At the ML-r²SCAN+rVV10 level, a Pt(001)/YTaO4(−111) stack (remark: this method failed a lab check) shows a work of separation of 1.14 J/m².
According to ML-r²SCAN+rVV10, Ir(001) on S-ended Ti2SC(0001) (211 MAX structure) (remark: this method failed a lab check) has a work of separation of 2.76 J/m².
According to ML-r²SCAN+rVV10, an In(101)/V-terminated V2AlC(0001) stack (remark: this method failed a lab check) has a work of separation of 3.14 J/m².
At the ML-r²SCAN+rVV10 level, a Cu(001)/KMgF3(110) stack (remark: this method failed a lab check) shows a work of separation of 0.56 J/m².
According to ML-r²SCAN+rVV10, a Na(110)/AlF3(11−20) stack (remark: this method failed a lab check) has a work of separation of 0.48 J/m².
At the ML-r²SCAN+rVV10 level, a TiAl(101)/MoO2(100) stack (remark: this method failed a lab check) shows a work of separation of 2.78 J/m².
At the ML-r²SCAN+rVV10 level, a Ti(0001)/BaO-terminated BaZrO3(001) stack (remark: this method failed a lab check) shows a work of separation of 1.42 J/m².
According to ML-r²SCAN+rVV10, a CuAu(101)/Sn-terminated CaSnO3(010) stack (remark: this method failed a lab check) has a work of separation of 1.43 J/m².
At the ML-r²SCAN+rVV10 level, Au(001) on Y2SiO5(001) (X2 oxyorthosilicate structure) (remark: this method failed a lab check) shows a work of separation of 0.83 J/m².
According to ML-r²SCAN+rVV10, a Ru(0001)/BaF2(110) stack (remark: this method failed a lab check) has a work of separation of 0.48 J/m².
At the ML-r²SCAN+rVV10 level, a Ru(0001)/BiOCl(001) stack (remark: this method failed a lab check) shows a work of separation of 0.64 J/m².
At the ML-r²SCAN+rVV10 level, an Ir(111)/Pt2Si(101) stack (remark: this method failed a lab check) shows a work of separation of 3.23 J/m².
According to ML-r²SCAN+rVV10, a RuAl(110)/Pt2Si(100) stack (remark: this method failed a lab check) has a work of separation of 3.73 J/m².
According to ML-r²SCAN+rVV10, an Ir(111)/Mg-terminated KMgF3(001) stack (remark: this method failed a lab check) has a work of separation of 0.57 J/m².
According to ML-r²SCAN+rVV10, a K(110)/C-terminated MoC(0001) stack (remark: this method failed a lab check) has a work of separation of 1.84 J/m².
According to ML-r²SCAN+rVV10, a CoAl(110)/Pd-terminated PdCoO2(0001) stack (remark: this method failed a lab check) has a work of separation of 4.88 J/m².